Machine-learning estimates, not calculations

Compound  Functional  Work of separation [J/m²]
ScVO4(101) (I4_1/amd)/MgBr2(0001) (P-3m1) stack  surrogate r2SCAN+rVV10  0.29